Estimates, from a fitted model

For each compound: ML-estimated fundamental gap [electron volts]; ML-estimated thermal conductivity [W m⁻¹ K⁻¹]; ML-estimated polycrystalline bulk modulus [GPa]
CsCd3.4Be0.6Ga5S12, 3.3, 1.4, 40.5
BaTa0.9Nb0.1NO2, 1.9, 3.1, 163
Y4GaAsS9, 2.2, 1.1, 67
TmH3 (thulium hydride), 2.5, 7.2, 91
Pnma FeErS3, 0.77, 1.7, 79
Te0.3Mo0.7O2, 1.7, 3.2, 44.6
Dy3CuSnS7 (dysprosium copper tin sulfide) (P63), 2.2, 1.0, 68
In0.36Ga0.64As (indium gallium arsenide), 0.9, 9, 68
AgLaGeS4, 2.8, 0.8, 46.5
Na2Er2Pb3SeO9, 3.3, 1.0, 61
Ag2S4GeHg, 1.8, 0.51, 55
ScI3, 2.8, 1.2, 13.9
P2Al0.75B0.25, 1.4, 6.6, 78
Sm3Co2Br3O6, 2.6, 2.2, 61
Ba2.94Sr0.06Tb2O5Cl2, 4.8, 1.6, 71
Ag1.6K0.4ZrF2Se2O6, 3.4, 0.76, 38.3
La4Hf2Si2S3O11, 3.5, 2.2, 113
GeB3, 2.0, 35, 141
CsCo3S2F5, 2.3, 1.5, 41.0
NaSn0.9Ge0.1As, 0.73, 1.6, 31.8
Cu2Ge0.17S4Sn0.83Zn, 1.6, 3.7, 73
CsYSe3S8, 2.1, 0.8, 15.2
Na2ZrSnSe4, 1.3, 0.9, 38.4
TiKS2, 1.1, 2.0, 58